# Estimates from a network trained on simulations for materials that may not exist (not first-principles results)

According to ML-DD-RSH-CAM, In on Cd's site in Cu2CdSiTe2S2 (Fmm2) (remark: further charges may be stable) has a (0/-1) level relative to the valence band maximum of 1.03 eV.
According to ML-r2SCAN with HSE06 band edges, F vacancy in Sr2CdH4F2 (I4/mmm) (remark: further charges may be stable) has a (0/-1) level relative to the valence band maximum of 3.10 eV.
At the ML-r2SCAN with HSE06 band edges level, As on O's site in NaO2 (Pnma) (remark: further charges may be stable) shows a (0/-1) level relative to the valence band maximum of 2.37 eV.
At the ML-DD-RSH-CAM level, the fluorine vacancy (V_F) in BaKSeF (P4/nmm) (remark: further charges may be stable) shows a (0/-1) level relative to the valence band maximum of 4.57 eV.
According to ML-r2SCAN with HSE06 band edges, nitrogen replacing oxygen (N_O) in BaLa₂ZnO₅ (I4/mcm) (remark: further charges may be stable) has a (0/-1) level relative to the valence band maximum of 1.74 eV.
At the ML-DD-RSH-CAM level, lithium replacing calcium (Li_Ca) in olivine-type Ca₂GeO₄ (remark: further charges may be stable) shows a (0/-1) level relative to the valence band maximum of 2.87 eV.
According to ML-r2SCAN+rVV10 with HSE06 band edges, lithium replacing strontium (Li_Sr) in SrAu₂SnSe₄ (I222) (remark: further charges may be stable) has a (0/-1) level relative to the valence band maximum of 0.03 eV.
According to ML-r2SCAN+rVV10 with HSE06 band edges, nitrogen replacing oxygen (N_O) in C₆H₃Cl₂OTl (P2₁/c) (remark: further charges may be stable) has a (0/-1) level relative to the valence band maximum of 1.79 eV.